{"formula": "Cs2PBr5", "sg": "#107", "xc": "ML-HSE06", "estimated energy gap [eV]": 3.17}